Estimates, from a fitted model

For each compound: ML-estimated Young's modulus [GPa]; ML-estimated coefficient of thermal expansion [×10⁻⁶ K⁻¹]; ML-estimated energy of formation [eV/atom]; ML-estimated bulk modulus [GPa]
V3.6Pd2.4Ge, 197 10.9 -0.33 188
BaH22MgO22Tb6, 77 16.2 -2.08 65
MgSr3P3Ag, 87 14.3 -1.07 50
BaBe2PN, 140 9.4 -0.98 74
MgTiSb2Rh2, 131 10.9 -0.69 121
La2Zr1.67Ce0.33O7, 202 8.6 -3.85 154
Ti0.4Ta0.6C (space group Fm-3m, cubic), 535 7.1 -0.90 307
Ba4HoVPd2O10, 106 10.5 -2.67 95